# Properties predicted by machine learning for known or invented materials

We ran ML-r2SCAN with HSE06's shift on amorphous Se58Pb29La13 oxide (remark: a learned potential made the glass; this method failed a lab check) and found that its predicted Tauc optical gap is 4.3 eV.

We ran ML-HSE on Au5BMoNa4O8 (P-1, triclinic) and found that its predicted bandgap is 1.2 eV.

When a Hf3Co electrode on amorphous HfSiO4 is calculated with ML-r²SCAN (remark: a learned potential made the glass; this method failed a lab check), the gate electrode EWF is 3.9 eV.

When the (01-18) surface of Mg3SrO4 (R-3m) is calculated with ML-r²SCAN, the ionisation energy is 4.1 eV.

When an amorphous SiO2–HfO2 dielectric stack incorporating a layer of Lu–V–O with cation fractions of 50% Lu and 50% V is calculated with ML-r²SCAN (remark: a learned potential made the glass; this method failed a lab check; the HfO2 is largely crystalline), the ΔVT is -0.12 V.

When CaIn4O16Si4Sr (P-1, triclinic) is calculated with ML-r²SCAN, the predicted bandgap is 3.7 eV.

We ran ML-r²SCAN on a (010)-oriented BiCaCu2O4 surface (P2/c, monoclinic) and found that its surface energy γ is 0.5 J m-2.

When Cu3Ce2(SeO3)6 (P21/c) is calculated with ML-r2SCAN+U, the E_f is -1.5 eV/atom.

We ran ML-r2SCAN+rVV10 on a (011)-oriented Br3CsCu surface (C2221, orthorhombic) (from the bulk band edges) and found that its ionisation energy is 6.3 eV.

We ran ML-r2SCAN+rVV10 on a (0001)-oriented CFTh2 surface (R-3m, rhombohedral) and found that its surface energy γ is 0.8 J m-2.

We ran ML-HSE on amorphous As91Sr9 oxide (remark: a learned potential made the glass) and found that its predicted electronic gap counting tail states is 4.2 eV.

When Cu3Ge4LiO11Sr (P21/c, monoclinic) is calculated with ML-r²SCAN, the electron effective mass is 0.5 mₑ.

We ran ML-r2SCAN+rVV10 on a (101)-oriented Ag2As2Ra4STe surface (P-1, triclinic) and found that its ionisation energy is 3.3 eV.

We ran ML-r²SCAN on the GaAs(001)–Ti5Sn3 interface and found that its specific interface energy γi is -0.1 J m-2.

When P-3m1 TiTe2(0001) on P43212 SiO2(001) is calculated with ML-r2SCAN+rVV10 (remark: this method failed a lab check), the work of separation W_sep is 0.5 J m-2.

When Nb in dilute solid solution in La (Fm-3m, cubic) is calculated with ML-r²SCAN, the solution energy relative to the elemental solute is 1.2 eV.

We ran ML-r2SCAN+rVV10 with HSE06 band edges on triclinic HfZrO4(110) [baddeleyite (110)]/tetragonal InGaAs2(001) [zincblende (100)] and found that its VBO (HfZrO4 relative to InGaAs2) is -3.4 eV.

We ran ML-HSE on AsSb2Te (R-3m, rhombohedral) and found that its predicted bandgap is 0.0 eV.

We ran ML-r²SCAN on a (201)-oriented GdNiSi2 surface (P4/nmm, tetragonal) and found that its work function is 4.0 eV.

We ran ML-r²SCAN on the (001) surface of Si21Sn4AsPd5 (P4/mmm) and found that its work function is 4.6 eV.

We ran ML-r²SCAN on the AlGaN2(10-10)–TaB2 interface and found that its specific interface energy γi is 1.5 J m-2.

When the 4H-SiC(000-1)–AuIn2 interface is calculated with ML-r2SCAN with HSE06 band edges (remark: this method failed a lab check), the Schottky barrier height for electrons is 2.3 eV.

When Li2PuScSe4 (P-1, triclinic) is calculated with ML-r²SCAN, the r2SCAN-BTE orientationally averaged lattice thermal conductivity at 300 K in the isotopically pure limit is 2.3 W/m-K.

When the N vacancy (V_N) in BaN2SrZn (I4mm, tetragonal) is calculated with ML-DD-RSH-CAM (remark: further charges may be stable), the (+/0) level relative to the valence band maximum is 1.9 eV.

When amorphous ZrTiON (27.7 at.% Zr, 8.8 at.% Ti, 44.4 at.% O and 19 at.% N) is calculated with ML-r2SCAN+rVV10 (remark: a learned potential made the glass), the ρ is 5.3 g/cc.

When Ca6Ta2V8Ni3 (Cmme) is calculated with ML-r²SCAN, the plasma frequency is 2.2 eV.

We ran ML-r2SCAN with HSE06 band edges on the β-Ga2O3(100)–Dy interface (remark: this method failed a lab check; 4f levels left out) and found that its Schottky barrier height for electrons is 0.1 eV.

When Cl9CsFeNi (P1, triclinic) (evaluated at temperature T = 300 K) is calculated with ML-r2SCAN+U+rVV10, the kL (no isotope scattering) is 0.7 W/m-K.

We ran ML-r²SCAN on an amorphous SiO2–HfO2 dielectric stack incorporating a layer of Po–Ga–O with cation fractions of 75% Po and 25% Ga (remark: a learned potential made the glass; this method failed a lab check; the HfO2 is largely crystalline) and found that its ΔVT is -0.72 V.

We ran ML-r²SCAN on MgTi4N2 (Cmcm) and found that its predicted bandgap is 0.0 eV.

When Y2Tc9Ni4P14 (P63/mmc) is calculated with ML-r2SCAN+rVV10, the plasma frequency is 1.8 eV.

We ran ML-HSE on As3Ba2NbO12 (P-31m, trigonal) and found that its E_f is -2.1 eV/atom.